Estimates, from a fitted model

# ML-estimated refractive index n; ML-estimated highest optical phonon frequency [cm⁻¹]; ML-estimated shear modulus μ [gigapascals]
MgMnS2, 2.4, 320, 38.9
Ag6Se2ClO8F, 1.9, 787, 9.2
Fe3MnNb2O9, 2.3, 774, 53
GdErO3, 2.0, 619, 76
NaSbSO6, 1.6, 1171, 31.0
Ba0.43Sr0.57O, 1.9, 293, 47.1
PtC2N2, 2.1, 2688, 13.0
Lu0.75Gd0.25VO4, 2.0, 901, 52
KHoSe2 (R-3m), 2.3, 186, 25.3
Ca0.91Sr0.09MnO3, 2.8, 737, 104
(NH4)2PtCl4, 1.8, 2605, 8.5
Ag0.95Cu0.05CN, 1.8, 2221, 11.8
TiFe2Bi4SO13, 2.3, 999, 34.3